Estimated by a model fitted to DFT

ML-estimated HSE06 predicts that Ge on Ga's site next to interstitial F in β-Ga2O3 (C2/m) has a binding energy (positive if they attract) (Ge_Ga(+1) + F_i(0) → Ge_Ga–F_i(+1)) of -0.07 eV.
ML-estimated r2SCAN gives Nb interstitial migration in zircon-type HfSiO$_{4}$ (I4$_{1}$/amd) (singly positive) a migration barrier of 0.69 eV.